Properties predicted by machine learning for materials that may not exist (not first-principles results).

With ML-r²SCAN, we obtain for Ag16Cu8MnO4(PO4)7 (P1) a shear modulus of 19 GPa.